lithium dimolybdate (Li₂Mo₂O₇) in P1̄; ML-hybrid DFT (HSE06); predicted band gap: 4.74 eV
ordered CaSi₀.₅Ge₀.₅Bi₂O₆ in P2₁2₁2₁; ML-hybrid DFT (HSE06); predicted band gap: 4.03 eV
calcium sodium phosphide (CaNa₄P₂) in R3̄m; ML-hybrid DFT (HSE06); predicted band gap: 1.62 eV
HgAl₂Si₃As₄ in P2₁2₁2₁; ML-G0W0 with spin-orbit coupling; predicted band gap: 1.77 eV